Estimated by a model fitted to DFT

film of Ti (0001) on SiO₂ (001) (α-cristobalite type) by ML-r²SCAN+rVV10 (remark: this method failed a lab check: a work of adhesion's change between two substrates) → work of separation W_sep 3.41 J m⁻²